Estimates, from a fitted model

Moreover, MnTa₄CoO₁₂ has an ML-estimated incompressibility of 214 GPa.